Task: estimate the ML-r²SCAN+rVV10 with HSE06 band edges result for Im-3m Fe(100) on P4/nmm PrOCl(001) (remark: this method failed a lab check; 4f levels left out).
Answer: Schottky barrier to the conduction band 1.57 eV

Q: What does ML-r²SCAN+rVV10 with HSE06 band edges give for C2/m NbAs2(10-1) on Fm-3m CaS(100) (remark: this method failed a lab check)?
A: The Schottky barrier to the conduction band is 2.43 eV.

Q: What does ML-r²SCAN+rVV10 with HSE06 band edges give for Pnma Ni3B(010) on P42/mnm TiO2(101), fit 2 (remark: this method failed a lab check)?
A: The Schottky barrier to the conduction band is 0.64 eV.

Q: What does ML-r²SCAN+rVV10 with HSE06 band edges give for the hexagonal Ta2AlC(0001)/rhombohedral IrF3(0001) interface (remark: this method failed a lab check)?
A: The Schottky barrier to the conduction band is 1.74 eV.